Surrogate-model predictions

Task: estimate the ML-r²SCAN+rVV10 result for PdHg(101)/ZrGe2(001).
Answer: work per unit area to separate the interface into two free surfaces 2.06 J/m2

Task: estimate the ML-r²SCAN+rVV10 result for Bi2O2Se(112)/Nd2O3(01-11).
Answer: work per unit area to separate the interface into two free surfaces 1.01 J/m2

Task: estimate the ML-r²SCAN+rVV10 result for R-3c Ni3C(01-12) on Cmcm CaTi2O4(010).
Answer: work per unit area to separate the interface into two free surfaces 2.6 J/m2

Q: What does ML-r²SCAN+rVV10 give for R-3m CuRhO2(10-14) on Fm-3m ZrO2(110)?
A: The work per unit area to separate the interface into two free surfaces is 1.03 J/m2.

Q: What does ML-r²SCAN+rVV10 give for Cu3Al(100)/TaNi2(110)?
A: The work per unit area to separate the interface into two free surfaces is 4.1 J/m2.

Q: What does ML-r²SCAN+rVV10 give for Ti3InN(100)/NiAl(110)?
A: The work per unit area to separate the interface into two free surfaces is 3.14 J/m2.

Q: What does ML-r²SCAN+rVV10 give for Ta2C(0001)/SrMoO4(101) (remark: this method failed a lab check: work of separation)?
A: The work per unit area to separate the interface into two free surfaces is 1.04 J/m2.

Q: What does ML-r²SCAN+rVV10 give for Ga(100)/Sr(0001)?
A: The work per unit area to separate the interface into two free surfaces is 2.12 J/m2.

Task: estimate the ML-r²SCAN+rVV10 result for PtCoO2(01-12)/ScPtSb(110) (remark: this method failed a lab check: work of separation).
Answer: work per unit area to separate the interface into two free surfaces 2.77 J/m2

Task: estimate the ML-r²SCAN+rVV10 result for KI(100)/SrZn2As2(0001).
Answer: work per unit area to separate the interface into two free surfaces 0.35 J/m2

Q: What does ML-r²SCAN+rVV10 give for Na2O(111) with a Cu(001) overlayer (remark: this method failed a lab check: a work of adhesion's change between two substrates)?
A: The reversible work per unit area to separate the interface into two free surfaces is 0.57 J/m2.

Q: What does ML-r²SCAN+rVV10 give for Ta3B2(111)/CdSiAs2(110) (remark: this method failed a lab check: work of separation)?
A: The work per unit area to separate the interface into two free surfaces is 2.77 J/m2.

Task: estimate the ML-r²SCAN+rVV10 result for Fm-3m YP(100) on Immm V3B4(001).
Answer: work per unit area to separate the interface into two free surfaces 2.42 J/m2

Q: What does ML-r²SCAN+rVV10 give for PbS(111)/NaRhO2(10-14)?
A: The work per unit area to separate the interface into two free surfaces is 0.61 J/m2.

Q: What does ML-r²SCAN+rVV10 give for P-3m1 Ti2O(01-11) on Fm-3m Co2MnSi(110)?
A: The work per unit area to separate the interface into two free surfaces is 3.7 J/m2.

Task: estimate the ML-r²SCAN+rVV10 result for ScB12(110)/Ta2N(10-10).
Answer: work per unit area to separate the interface into two free surfaces 4.52 J/m2

Task: estimate the ML-r²SCAN+rVV10 result for Pt2Ge(10-10)/Ti5Se4(110).
Answer: work per unit area to separate the interface into two free surfaces 1.96 J/m2

Task: estimate the ML-r²SCAN+rVV10 result for Pt2Ge(10-11)/Os(0001).
Answer: work per unit area to separate the interface into two free surfaces 3.86 J/m2

Task: estimate the ML-r²SCAN+rVV10 result for Pmn21 Cu2HgSiSe4(110) on Fm-3m Rb2O(100).
Answer: work per unit area to separate the interface into two free surfaces 0.68 J/m2

Q: What does ML-r²SCAN+rVV10 give for NiB(110)/Cr3Si(100)?
A: The work per unit area to separate the interface into two free surfaces is 4.39 J/m2.

Task: estimate the ML-r²SCAN+rVV10 result for Li(110)/Bi(01-12).
Answer: work per unit area to separate the interface into two free surfaces 1.42 J/m2

Task: estimate the ML-r²SCAN+rVV10 result for TaSi2(10−11) with a Ba(110) overlayer (remark: this method has passed no lab check, and failed one on pairs that react).
Answer: reversible work per unit area to separate the interface into two free surfaces 1.99 J/m2

Q: What does ML-r²SCAN+rVV10 give for Fm-3m ZrC(100) on Cc BiScO3(010) (remark: this method failed a lab check: work of separation)?
A: The work per unit area to separate the interface into two free surfaces is 1.82 J/m2.

Q: What does ML-r²SCAN+rVV10 give for PtSe2(0001)/NiS(10-11)?
A: The work per unit area to separate the interface into two free surfaces is 0.31 J/m2.